Surrogate-model predictions (not simulated directly).

At the ML-HSE06 hybrid DFT level, Bi3CrO6 (space group Cmc21) shows an electronic permittivity of 5.75.

At the ML-r2SCAN meta-GGA level, Na2O8RbScV2 (space group P-3m1) shows an electronic permittivity by r2SCAN of 3.31.

According to ML-r2SCAN and HSE06, MgThV2O8 (space group Pc) has an electronic permittivity of 3.91.

At the ML-HSE06 hybrid DFT level, CaIrNi3O6 (space group P2_1) shows an electronic permittivity of 5.95.

According to ML-HSE06, on the structure from r2SCAN+U, Cs2O4SrTh (space group P2/m) has an electronic permittivity of 3.49.

According to ML-r2SCANh, Hf7Tl2PdWO22 (space group P2/m) has an electronic permittivity of 5.23.

According to ML-r2SCAN+U and HSE06, AuLaMn2O12Te2 (space group P-1) has an electronic permittivity of 4.30.

At the ML-r2SCAN meta-GGA level, Br2O6Sr (space group Pa-3) shows an electronic permittivity by r2SCAN of 2.86.